Machine-learning estimates for known or invented materials (not calculations):

the Cu3NbS4 (110) (P-43m)/GaAs (100) (F-43m) heterojunction was studied in ML-r2SCAN+rVV10 with HSE06 band edges, where its valence band offset (film relative to the substrate) equals -1.25 eV.

TiNi3In2 (P-3m1, trigonal) was studied in ML-r²SCAN, where its predicted band gap equals 0.00 eV.

Within ML-r2SCAN+rVV10, a NiSi (111) (Pnma)/Cu2O (110) (Pn-3m) stack (remark: this method failed a lab check) is found to have a work of separation of 2.44 J m⁻².

Within ML-r2SCAN+D3, melt-quenched amorphous Ge25Se20S55 (remark: a learned potential made the glass) is found to have a formation energy E_f of -0.18 eV atom⁻¹.

Within ML-r2SCAN+U, with HSE06's ε∞, NiCdSb2O7 (C2, monoclinic) is found to have a static dielectric constant of 11.7.

the interface between RhGe and diamond (111) was studied in ML-r2SCAN with HSE06 band edges (remark: this method failed a lab check), where its n-SBH equals 4.35 eV.

copper(II) chromate (CuCrO4) (C2/c, monoclinic) was studied in ML-r²SCAN, where its effective mass of holes equals 4.5 m0.

LaLiSi2 (P21/m, monoclinic) was studied in ML-r²SCAN, where its resistivity ρ at 300 K equals 43.6 micro-ohm cm.

Cu in an interstitial position in tungsten dichloride dioxide (WO2Cl2) (Pmc21, orthorhombic) (at the allowed chemical potentials that minimize its formation energy) was studied in ML-r2SCAN+rVV10 with HSE06 band edges (remark: further charges may be stable), where its formation energy with the Fermi level at midgap equals -0.40 eV.

Within ML-r²SCAN, Si and Sc on each other's sites in ScAlSi2 (I-4m2) (charge: 0) is found to have a ΔE for site exchange of a nearby atom pair of 2.95 eV.

Within ML-r2SCAN+rVV10, AlF3 (11−20) (rhombohedral trifluoride structure) covered by Be (0001) (remark: this method failed a lab check) is found to have a work of separation of 0.19 J m⁻².

an InAlAs (In fraction 0.5)/ZnSeTe (Te fraction 0.1875) heterostructure, coherently strained to (001)-oriented In0.25Al0.75As was studied in ML-HSE06 with spin–orbit coupling (remark: this method failed a lab check), where its valence band offset (first layer relative to the second layer) equals 0.41 eV.

Within ML-r2SCAN+rVV10 with HSE06 band edges, 1L PdSe2 on an Ag (110) electrode (remark: this method failed a lab check) is found to have an n-SBH of 0.69 eV.

Within ML-r²SCAN, Cd2TiGeO6 (P21/c, monoclinic) is found to have a direction-averaged coefficient of linear thermal expansion (CLTE) at room temperature of 8.5 10⁻⁶/K.

the CaIn2Sn (111) surface (P4/mmm, tetragonal) was studied in ML-RPBE, where its CO adsorption energy (RPBE) equals -0.35 eV.

an InGaAs (In fraction 0.5625)/In0.3125Al0.1875Ga0.5P heterostructure, coherently strained to (001)-oriented AlAs was studied in ML-HSE06 with spin–orbit coupling (remark: this method failed a lab check), where its conduction band offset (second layer relative to the first layer) equals 0.66 eV.

Within ML-r2SCAN+rVV10, C13H11P3O5 (Pnma) is found to have an effective mass of holes of 6.9 m0.

Tb21Nd14Zr6Pt9 (I212121, orthorhombic) was studied in ML-r²SCAN, where its formation energy from the elements equals -0.50 eV atom⁻¹.

Within ML-RPBE, the Sr5Ga2As (211) surface (I4/mcm, tetragonal) is found to have an energy of sulfur adsorption with the revised Perdew–Burke–Ernzerhof (RPBE) functional of -2.89 eV.

RbNaCdO2 (C2/c, monoclinic) was studied in ML-r²SCAN, where its static dielectric constant equals 10.6.

In on Ga's site in SrLa8Al2Ga10O31 (Ia-3d) was studied in ML-r2SCAN with HSE06 band edges (remark: further charges may be stable), where its charge-state transition level (0/-1) referenced to the VBM equals 4.96 eV.

Fm-3m Li2S(110) on I4mm BaSrTi2O6(100) [perovskite (110)] was studied in ML-r2SCAN+rVV10 with HSE06 band edges, where its valence band offset (film relative to the substrate) equals 1.50 eV.

Within ML-r²SCAN, LiSiO4 (C2/c, monoclinic) is found to have an electron band mass of 7.9 m0.

Within ML-r²SCAN, Sm2Nb2GaOsO12 (Pbca, orthorhombic) (remark: 4f levels left out) is found to have a predicted band gap of 1.21 eV.